# Estimates from a network trained on simulations for real and hypothetical materials (not calculations)

We ran ML-r2SCAN+rVV10 with HSE06 band edges on Th (110)/GaP (110) (remark: this method failed a lab check) and found that its Schottky barrier Φn is 1.16 eV.
When Cu (100)/1L MoSe2 is calculated with ML-r2SCAN+rVV10 with HSE06 band edges (remark: this method failed a lab check), the Schottky barrier Φn is 0.67 eV.
We ran ML-r2SCAN+rVV10 on bilayer Ca2CuO2Br2 (remark: this method failed a lab check) and found that its separation work is 0.274 J/m2.
We ran ML-r2SCAN on Al2NbZr in No. 31 and found that its predicted bandgap is 0.00 eV.
When a Li substitutional on Ca (LiCa) in Ca2Si in No. 62 is calculated with ML-r2SCAN with HSE06 band edges (remark: further charges may be stable), the (0/1-) level relative to the valence band maximum is 0.00 eV.
We ran an ML model of a dielectric-dependent hybrid+SOC on the junction between Ba0.5Sr0.5Zr0.5Sn0.5O3 and Ba0.5Pb0.5Zr0.5Hf0.5O3, pseudomorphic on Ba0.5Pb0.5Zr0.5Hf0.5O3(001) (remark: this method failed a lab check) and found that its valence band discontinuity ΔEv (positive if higher in the first layer) is -0.91 eV.
We ran ML-PBEsol on Zn3Mn2F5 in No. 12 and found that its resistivity ρ at 300 K is 33.7 μΩ-cm.
We ran ML-r2SCAN with HSE06 band edges on Si (110) covered by Sc5Si3, with Al segregated at the interface (remark: this method failed a lab check) and found that its Schottky barrier Φn is 0.29 eV.
We ran ML-r2SCAN on LiHMoO4 in No. 14 (remark: without LO-TO splitting) and found that its highest-frequency Γ mode without LO–TO splitting is 3091 cm⁻¹.
We ran ML-r2SCAN on Lu5Sr3H2O5F9 in No. 2 and found that its me* is 1.46 mₑ.
When monolayer MoSSe (S side down) on RuAl(110) is calculated with ML-r2SCAN+rVV10 with HSE06 band edges (remark: this method failed a lab check), the Schottky barrier Φn is 0.67 eV.
We ran ML-r2SCAN on amorphous SiO2/HfO2 with an oxide layer of 75% B and 25% Al (remark: a learned potential made the glass; this method failed a lab check; the HfO2 is largely crystalline) and found that its Vth shift is -0.107 V.
We ran ML-r2SCAN+rVV10 on SrS (100) with a Ta (111) overlayer (remark: this method failed a lab check) and found that its interface separation energy is 1.26 J/m2.
When NaZn2Mn3O8 in C2/m is calculated with ML-HSE06, the predicted bandgap is 1.55 eV.
When CaMgRh2O5 in P21/m is calculated with ML-HSE06, the optical permittivity ε_opt is 5.27.
We ran ML-r2SCAN+rVV10 on Bi4K10O3 in No. 139 and found that its shear modulus is 12.3 GPa.